1. monoclinic ZnBiF5 (C2/c), vacancy-mediated zinc self-diffusion, ion charge: 1, path: the easiest: ML-HSE06 on a learned potential's paths migration energy barrier 1.24 eV
2. ZrSiS/HfS2 monolayer junction: ML-r2SCAN+rVV10 work of separation without relaxation 0.26 J/m^2
3. amorphous silicon scandium oxynitride (Sc/(Si+Sc) = 0.44, N/(N+O) = 0.37): ML-r2SCAN (remark: a learned potential made the glass) predicted electronic gap counting tail states 3.11 eV
4. orthorhombic In2CdCr2ZnSe8 (Cmcm), at 300 K: ML-r2SCAN+rVV10 isotopically pure lattice thermal conductivity 3.18 W m-1 K-1
5. NiBe4Al (F-43m): ML-r2SCAN+rVV10 incompressibility 153 GPa
6. rhombohedral ordered Ag3In0.5Ga0.5 (R-3), interchange of one Ag atom and one In atom, charge: 0: ML-r2SCAN formation energy of a pair of neighbouring anti-site defects 0.11 eV
7. monoclinic GaCo2U (P21/m): ML-r2SCAN shear modulus 45.6 GPa
8. rhombohedral In7Ta7Zr3C16N (R3m): ML-r2SCAN ΔH_f -0.30 eV atom⁻¹